1. rhombohedral TmRu$_6$S$_8$ (R$\bar{3}$): ML-r²SCAN maximum plasma energy ħω_p 2.14 eV
2. Pr9Zr3TaMn6Ni21 (R-3m): ML-r²SCAN maximum plasma energy ħω_p 2.04 eV
3. Ca2RhB6 (Pbam): ML-r²SCAN maximum plasma energy ħω_p 2.43 eV
4. La4BiTe2Au (P2/m): ML-r2SCAN+rVV10 maximum plasma energy ħω_p 2.38 eV
5. CoIr4CuGa2 (P4/mmm): ML-r²SCAN maximum plasma energy ħω_p 5.45 eV
6. Ni2SGa (P4/mmm): ML-r²SCAN maximum plasma energy ħω_p 5.15 eV
7. monoclinic CsK$_2$Cu$_2$Cl$_6$ (C2/m): ML-r2SCAN+U+rVV10 maximum plasma energy ħω_p 1.24 eV
8. Sr16Zn3Sb32Ir21Au8 (P-3m1): ML-r²SCAN maximum plasma energy ħω_p 3.11 eV
9. tetragonal ScTi$_2$V$_3$Ge$_5$ (P4/mbm): ML-r²SCAN maximum plasma energy ħω_p 1.83 eV
10. monoclinic Co$_3$CrAs$_4$ (Pm): ML-r²SCAN maximum plasma energy ħω_p 3.05 eV
11. tetragonal Ca$_2$Au$_4$Si$_3$As (P$\bar{4}$m2): ML-r²SCAN maximum plasma energy ħω_p 4.99 eV
12. Sr4PtBO3N (P4/nmm): ML-r²SCAN maximum plasma energy ħω_p 2.14 eV
13. MgAu2As (Cmcm): ML-r²SCAN maximum plasma energy ħω_p 5.67 eV
14. trigonal YSb$_4$Te$_7$ (P$\bar{3}$m1): ML-r2SCAN+rVV10 maximum plasma energy ħω_p 2.19 eV
15. MgZr4Co2In4 (P2/m): ML-r²SCAN maximum plasma energy ħω_p 3.39 eV
16. orthorhombic Zr$_3$Ti$_4$Te$_4$Se$_3$ (Pmn2$_1$): ML-r2SCAN+rVV10 maximum plasma energy ħω_p 1.68 eV